Estimates, from a fitted model

For each compound: ML-estimated volume per atom [Å^3]; ML-estimated formation enthalpy [eV per atom]
KNaCu3U3O13 13.66 -2.49
PuCo5 13.58 -0.10
Na6UTi6S2F32 14.88 -3.35
Rb2U3Br4O20 17.01 -1.53
Cs2PaCl7 32.5 -2.30
Lu2MgUSiS5 20.2 -1.80
Pr3Th2B18 11.18 -0.58
Th0.3Ce0.7O2 13.66 -3.92
UFeSb 20.6 -0.42
KUNbO6 16.18 -2.99
ThGaCu2 18.04 -0.39
UCaN12O20 14.00 -0.65
NpPd2 18.50 -0.65
PuRh3P2 15.29 -1.01
ThSb4Pd2 23.6 -0.71
UTa2O8 14.14 -3.11